Machine-learning estimates, not calculations

We ran ML-estimated r2SCAN+rVV10 on Fm3̄m NdSe(100) on top of Fm3̄m Au(111) and found that its ideal work of separation (W_sep) is 1.9 J m⁻².

We ran ML-estimated r2SCAN+rVV10 on P4/mmm CuAu(001) on top of Cmcm La₃TaO₇(100) (remark: this method failed a lab check: work of separation) and found that its ideal work of separation (W_sep) is 1.2 J m⁻².